Estimated by a model fitted to DFT

{"compound": "TiN(001)/Sr-terminated SrZrO₃(010) (orthorhombic perovskite structure)", "method": "ML-estimated r2SCAN+rVV10", "remark": "this method failed a lab check: a work of adhesion's change between two substrates", "W_sep [J/m^2]": 1.1}
{"compound": "I4/mcm Hf2Si(211) on Cmcm BaPd(010)", "method": "ML-estimated r2SCAN+rVV10", "W_sep [J/m^2]": 1.62}